Estimates, from a fitted model

The room-temperature ML-estimated atomic volume for Si$_3$Ni$_8$Ge$_2$ is approximately 11.54 Å^3. Ca$_4$SiAs$_4$ sample notes — ML-estimated average atomic volume should be 25 Å³. As a reference point, Rb$_{1.6}$Cs$_{0.4}$MnP$_2$S$_6$ has an ML-estimated mean atomic volume of 26.3 Å³. The ML-estimated volume per atom of Cs3PtBr5 is 39.7 Å³.